1. La2SnBr8 (C2/m): ML-r2SCAN+rVV10 c-axis electron effective mass 2.60 mₑ
2. Ca3V2O8 (C2/m): ML-r2SCAN c-axis electron effective mass 2.35 mₑ
3. Rb2Sc4ZnSb2S12 (P-1): ML-r2SCAN+rVV10 c-axis electron effective mass 3.2 mₑ
4. CsKUS4 (Cmcm): ML-r2SCAN+rVV10 c-axis electron effective mass 4.2 mₑ
5. Na2HgSiSe4 (C2/c): ML-r2SCAN+rVV10 c-axis electron effective mass 0.33 mₑ
6. NaBaRhCl6 (P-31c): ML-r2SCAN+rVV10 c-axis electron effective mass 8.0 mₑ
7. AgP4N7 (Pmn2_1): ML-r2SCAN c-axis electron effective mass 0.96 mₑ
8. CaLu2O4 (Pnma): ML-r2SCAN+rVV10 c-axis electron effective mass 0.91 mₑ